Surrogate-model predictions

With ML-predicted r2SCAN+rVV10, we obtain for a Co$_{2}$MnGa(100)/Ba$_{2}$CaWO$_{6}$(001) junction (remark: this method failed a lab check: work of separation) an interface separation energy of 2.21 J/m2.
Calculations on Fm-3m LiF(100) on R-3m KPrS2(10-14) with ML-predicted r2SCAN+rVV10 yield an interface separation energy of 0.38 J/m2.
With ML-predicted r2SCAN+rVV10, we obtain for a NiSb(0001)/Hf(10$\bar{1}$0) junction an interface separation energy of 3.93 J/m2.
Calculations on a TiRe(100)/hexagonal CdS(10$\bar{1}$0) junction with ML-predicted r2SCAN+rVV10 (remark: this method failed a lab check: work of separation) yield an interface separation energy of 2.16 J/m2.
Calculations on the B-type pentoxide-type Ta$_{2}$O$_{5}$(110)–CoAl(110) interface with ML-predicted r2SCAN+rVV10 (remark: this method failed a lab check: a work of adhesion's change between two substrates) yield a work of interfacial separation per unit area of 1.34 J/m2.
Calculations on a hexagonal NbN(10$\bar{1}$2)/Zr$_{3}$Te(110) junction with ML-predicted r2SCAN+rVV10 yield an interface separation energy of 4.64 J/m2.
Calculations on a Ru$_{5}$Si$_{3}$(010)/AlGaN$_{2}$(010) [wurtzite (10-10)] junction with ML-predicted r2SCAN+rVV10 (remark: this method failed a lab check: work of separation) yield an interface separation energy of 2.33 J/m2.
Calculations on the FeB-type HfSi(210)–Na(110) interface with ML-predicted r2SCAN+rVV10 (remark: this method has passed no lab check, and failed one on pairs that react) yield a work of interfacial separation per unit area of 1.08 J/m2.
With ML-predicted r2SCAN+rVV10, we obtain for a KAs(001)/Ca$_{3}$SiO(001) junction an interface separation energy of 0.65 J/m2.
With ML-predicted r2SCAN+rVV10, we obtain for a Sn(110)/RbDyO$_{2}$(0001) junction (remark: this method failed a lab check: work of separation) an interface separation energy of 0.39 J/m2.
With ML-predicted r2SCAN+rVV10, we obtain for a hexagonal La(0001)/Sc$_{2}$C(01$\bar{1}$1) junction an interface separation energy of 1.82 J/m2.
Calculations on Sc(0001) on HfO2(001) (tetragonal zirconia structure) with ML-predicted r2SCAN+rVV10 (remark: this method failed a lab check: a work of adhesion's change between two substrates) yield a work of interfacial separation per unit area of 2.47 J/m2.